Estimated by a model fitted to DFT

Crystal & Functional & Remark & W$_{sep}$ [J m⁻²] \\
\hline
Fm-3m aluminum(110) on top of C2/m tantalum diarsenide (20-1) & surrogate r2SCAN+rVV10 & - & 1.7 \\
Pmmn Ag$_{3}$Sn(001) on top of R-3m GST124(0001) & surrogate r2SCAN+rVV10 & this method failed a lab check: work of separation & 0.5 \\
Fd-3m HfMo2(100) on Pnnm PtGe2(010) & surrogate r2SCAN+rVV10 & - & 3.7 \\
gallium(010)/YLF(112) (scheelite structure) interface & surrogate r2SCAN+rVV10 & this method failed a lab check: a work of adhesion's change between two substrates & 0.3 \\
Fd-3m LaRh$_{2}$(110) on top of Cmc2$_{1}$ disilicon dinitride oxide (100) & surrogate r2SCAN+rVV10 & this method failed a lab check: work of separation & 3 \\
P-62m tantalum nitride (11-20) on top of F-43m cadmium sulfide (100) & surrogate r2SCAN+rVV10 & this method failed a lab check: work of separation & 0.5 \\
Pm-3m PdCu$_{3}$(110) on top of F-43m gallium phosphide (110) & surrogate r2SCAN+rVV10 & this method failed a lab check: work of separation & 2.2 \\
Fm-3m hafnium nitride (100) on top of R-3 bismuth triiodide (0001) & surrogate r2SCAN+rVV10 & this method failed a lab check: work of separation & 0.9 \\
P42/mnm IrO2(110) on Im-3m Cr(110) & surrogate r2SCAN+rVV10 & - & 4.8 \\
Fm-3m Cu(111) on Pnma SrCO3(001) & surrogate r2SCAN+rVV10 & this method failed a lab check: work of separation & 0.4 \\
Cmcm SrSn(010) on top of Immm Li$_{2}$PdO$_{2}$(011) & surrogate r2SCAN+rVV10 & this method failed a lab check: work of separation & 1.1 \\
I4/mmm indium(101) on top of R3m nickel(II) sulfide (02-21) & surrogate r2SCAN+rVV10 & - & 1.2 \\
Im-3m tungsten(110) on top of Fm-3m barium magnesium tungstate (100) & surrogate r2SCAN+rVV10 & this method failed a lab check: work of separation & 2.1 \\
Pbcn ditungsten carbide (101) on top of P6$_{3}$/mmc Pm(0001) & surrogate r2SCAN+rVV10 & - & 3.7 \\
Fm-3m niobium nitride (100) on top of Pm-3m ruthenium aluminide (111) & surrogate r2SCAN+rVV10 & - & 3.7 \\
I4/mmm TiH2(101) on Cmc21 Zn2PN3(100) & surrogate r2SCAN+rVV10 & this method failed a lab check: work of separation & 1.5 \\
ruthenium(0001)/platinum silicide (011) (MnP structure) interface & surrogate r2SCAN+rVV10 & this method has passed no lab check, and failed one on pairs that react & 3.8 \\
F-43m AgI(110) on Pnma BaBr2(100) & surrogate r2SCAN+rVV10 & - & 0.2 \\
cobalt(0001)/TiAl-terminated Ti$_{3}$AlN(001) (antiperovskite structure) interface & surrogate r2SCAN+rVV10 & this method has passed no lab check, and failed one on pairs that react & 3.7 \\
Fm-3m NiSi2(111) on Pna21 MgGeN2(100) & surrogate r2SCAN+rVV10 & this method failed a lab check: work of separation & 2.2 \\
R-3m Sr2NBr(10-14) on F-43m LiAlSi(110) & surrogate r2SCAN+rVV10 & - & 0.9 \\
Pm-3m YAg(110) on top of P2$_{1}$/c arsenic triselenide (010) & surrogate r2SCAN+rVV10 & this method failed a lab check: work of separation & 2.3 \\
Ni(111) on HfO2(001) (tetragonal zirconia structure) & surrogate r2SCAN+rVV10 & this method failed a lab check: a work of adhesion's change between two substrates & 1.4 \\
I4$_{1}$/a calcium tungstate (112) on top of I-42d copper gallium diselenide (101) & surrogate r2SCAN+rVV10 & - & 0.5 \\
P4$_{2}$/mnm titanium dioxide (110) on top of F-43m copper(I) iodide (110) & surrogate r2SCAN+rVV10 & - & 0.3 \\
Pm-3m MgPd(110) on top of R-3 Ba$_{2}$BiSbO$_{6}$(10-14) & surrogate r2SCAN+rVV10 & this method failed a lab check: work of separation & 1.5 \\
P63/mmc Ti3SiC2(0001) on F-43m GaAs(111)A & surrogate r2SCAN+rVV10 & this method failed a lab check: work of separation & 3 \\
Pca2$_{1}$ PtGeSe(010) on top of Pnnm iron diarsenide (101) & surrogate r2SCAN+rVV10 & - & 1.6 \\
I-42m Cu$_{2}$ZnSiTe$_{4}$(110) on top of Pm-3m barium stannate (100) & surrogate r2SCAN+rVV10 & - & 0.8 \\
P2$_{1}$/m vanadium pentoxide (001) on top of P4$_{2}$/nmc zirconia(101) & surrogate r2SCAN+rVV10 & - & 0.5 \\
C2/m Ni$_{3}$Sn$_{4}$(001) on top of Fddd titanium disilicide (001) & surrogate r2SCAN+rVV10 & - & 2.5 \\
Fm-3m Co$_{2}$FeAl(110) on top of I4/mcm pentavanadium trisilicide (110) & surrogate r2SCAN+rVV10 & - & 4.8 \\